| crystal | space group | system | functional | phonon thermal conductivity of the isotopically pure crystal [W/m·K] |
|---|---|---|---|---|
| GdPS4 | I41/acd | at 300 K | ML-r2SCAN | 1.66 |
| strontium scandium sulfide (Sr3Sc2S6) | I4/mmm | at a temperature of 300 K | ML-r2SCAN+rVV10 | 2.03 |
| Sr2Cr2BiAsO12 | Cmce | at 300 K | ML-r2SCAN+U | 1.94 |
| magnesium cadmium telluride (MgCdTe2) | R3m | at a temperature of 300 K | ML-r2SCAN+rVV10 | 5.9 |